Machine-learning estimates, not calculations

{"formula": "Sr(111) on Ti2N(110) (anti-rutile structure)", "xc": "surrogate r2SCAN+rVV10", "remark": "this method has passed no lab check, and failed one on pairs that react", "work of interfacial separation per unit area [J m⁻²]": 1.6}
{"formula": "Cr₃C₂ (001) [Pnma]/Ba₃GeO (010) [Pnma]", "xc": "surrogate r2SCAN+rVV10", "remark": "this method failed a lab check: work of separation", "interface separation energy [J m⁻²]": 1.4}
{"formula": "Ti₂AlC (0001) [P6₃/mmc]/TiGe₂ (111) [Fddd]", "xc": "surrogate r2SCAN+rVV10", "interface separation energy [J m⁻²]": 3.7}
{"formula": "P63/mmc Pt2Si3(0001) on Pm-3m SmRh(110)", "xc": "surrogate r2SCAN+rVV10", "interface separation energy [J m⁻²]": 3}
{"formula": "RuO₂ (110) [P4₂/mnm]/Mo₃Al₂C (100) [P4₁32]", "xc": "surrogate r2SCAN+rVV10", "interface separation energy [J m⁻²]": 3.6}
{"formula": "TiSi (210) [Pnma]/YB₄ (001) [P4/mbm]", "xc": "surrogate r2SCAN+rVV10", "interface separation energy [J m⁻²]": 3}
{"formula": "P63/mmc MnAs(10-10) on I222 Ag2BaSnS4(001)", "xc": "surrogate r2SCAN+rVV10", "remark": "this method failed a lab check: work of separation", "interface separation energy [J m⁻²]": 0.7}
{"formula": "P4/mbm Ta3B2(111) on P-3m1 Ag2F(10-10)", "xc": "surrogate r2SCAN+rVV10", "interface separation energy [J m⁻²]": 3.4}
{"formula": "Zr₃Al₃C₅ (0001) [P6₃/mmc]/SrAgP (10-12) [P6₃/mmc]", "xc": "surrogate r2SCAN+rVV10", "remark": "this method failed a lab check: work of separation", "interface separation energy [J m⁻²]": 1.6}
{"formula": "Pmmn RuB2(001) on P63/mmc Ho(0001)", "xc": "surrogate r2SCAN+rVV10", "interface separation energy [J m⁻²]": 4.3}
{"formula": "Cr₂AlC (0001) [P6₃/mmc]/Ba₃W₂O₉ (01-12) [R-3c]", "xc": "surrogate r2SCAN+rVV10", "remark": "this method failed a lab check: work of separation", "interface separation energy [J m⁻²]": 1.2}
{"formula": "Pnnm Pd2B(110) on R-3m BaTiF6(11-20)", "xc": "surrogate r2SCAN+rVV10", "remark": "this method failed a lab check: work of separation", "interface separation energy [J m⁻²]": 0.4}
{"formula": "YB₂ (11-20) [P6/mmm]/CuGaSe₂ (110) [I-42d]", "xc": "surrogate r2SCAN+rVV10", "remark": "this method failed a lab check: work of separation", "interface separation energy [J m⁻²]": 2.1}
{"formula": "LiBr (110) [Fm-3m]/SrTa₂O₆ (100) [Pnma]", "xc": "surrogate r2SCAN+rVV10", "interface separation energy [J m⁻²]": 1}
{"formula": "P-3m1 MgBe2N2(0001) on P42/mmc PtS(110)", "xc": "surrogate r2SCAN+rVV10", "interface separation energy [J m⁻²]": 0.9}
{"formula": "LaGaO₃ (120)–Re (0001) interface", "xc": "surrogate r2SCAN+rVV10", "remark": "this method failed a lab check: a work of adhesion's change between two substrates", "work of interfacial separation per unit area [J m⁻²]": 1.7}